Surrogate-model predictions

Within estimated r2SCAN+rVV10, a fcc Ag(111)/orthorhombic InS(010) stack (remark: this method failed a lab check: work of separation) is found to have a work of separation (WoS) of 1.1 J m-2.

a C15 YRh₂(110)/hcp Os(101̄0) stack was studied in estimated r2SCAN+rVV10, where its work of separation (WoS) equals 4.6 J m-2.

Within estimated r2SCAN+rVV10, a fcc Ag(100)/rhombohedral Tl₂O(0001) stack (remark: this method failed a lab check: work of separation) is found to have a work of separation (WoS) of 1 J m-2.

a CrB-type NiB(010)/cubic GaSb(100) stack was studied in estimated r2SCAN+rVV10 (remark: this method failed a lab check: work of separation), where its work of separation (WoS) equals 1.4 J m-2.

a tetragonal MnIr(110)/bcc Mo(100) stack was studied in estimated r2SCAN+rVV10, where its work of separation (WoS) equals 4.6 J m-2.

Within estimated r2SCAN+rVV10, an orthorhombic YGe₃(001)/hexagonal Ti(0001) stack is found to have a work of separation (WoS) of 3.4 J m-2.

Within estimated r2SCAN+rVV10, a cubic CoGa(110)/rhombohedral LaCuO₃(011̄2) stack is found to have a work of separation (WoS) of 3.1 J m-2.

Within estimated r2SCAN+rVV10, Fm-3m Pt(111) on Fm-3m AgCl(100) (remark: this method failed a lab check: work of separation) is found to have a work of separation (WoS) of 1.3 J m-2.

Within estimated r2SCAN+rVV10, a fcc Ag(100)/cubic PdCu₃(100) stack is found to have a work of separation (WoS) of 2.7 J m-2.

Within estimated r2SCAN+rVV10, a B2 YAg(100)/tetragonal W₅Si₃(110) stack is found to have a work of separation (WoS) of 3.4 J m-2.

Within estimated r2SCAN+rVV10, a monoclinic Nb₂Se(100)/tetragonal Cr₅B₃(101) stack is found to have a work of separation (WoS) of 3.5 J m-2.

a L12 VRh₃(100)/tetragonal ZrS(001) stack was studied in estimated r2SCAN+rVV10, where its work of separation (WoS) equals 2.5 J m-2.

the V₂C(110) (ζ-Fe2N type)–Rh(111) interface was studied in estimated r2SCAN+rVV10 (remark: this method has passed no lab check, and failed one on pairs that react), where its interfacial cleavage energy equals 5.3 J m-2.

Within estimated r2SCAN+rVV10, an orthorhombic Fe₃C(110)/monoclinic TiO(001) stack is found to have a work of separation (WoS) of 2.7 J m-2.

F-43m BeTe(110) on Pca21 HfO2(110) was studied in estimated r2SCAN+rVV10, where its work of separation (WoS) equals 0.9 J m-2.

Within estimated r2SCAN+rVV10, a tetragonal TaTe₄(100)/cubic InSb(110) stack (remark: this method failed a lab check: work of separation) is found to have a work of separation (WoS) of 0.4 J m-2.

Within estimated r2SCAN+rVV10, a cubic PdCu₃(111)/orthorhombic RuB₂(100) stack is found to have a work of separation (WoS) of 3.6 J m-2.

Within estimated r2SCAN+rVV10, an orthorhombic RuP₂(010)/hexagonal ScAl₃C₃(0001) stack is found to have a work of separation (WoS) of 1.7 J m-2.

Within estimated r2SCAN+rVV10, a tetragonal HfSiS(001)/hcp Lu(101̄0) stack is found to have a work of separation (WoS) of 2 J m-2.

Within estimated r2SCAN+rVV10, P-6m2 MoC(10-10) on Pm-3m Po(100) is found to have a work of separation (WoS) of 1.1 J m-2.

Pnma IrSi(101) on Im-3m Na(100) was studied in estimated r2SCAN+rVV10, where its work of separation (WoS) equals 1.5 J m-2.

Within estimated r2SCAN+rVV10, a monoclinic BiSe₂(101̄)/rhombohedral InSe(0001) stack is found to have a work of separation (WoS) of 0.2 J m-2.

P6/mmm YB2(10-11) on Pm-3m CuAu3(110) was studied in estimated r2SCAN+rVV10, where its work of separation (WoS) equals 2.9 J m-2.

a CsCl-type TmTl(100)/cubic CsPbF₃(100) stack was studied in estimated r2SCAN+rVV10 (remark: this method failed a lab check: work of separation), where its work of separation (WoS) equals 2.2 J m-2.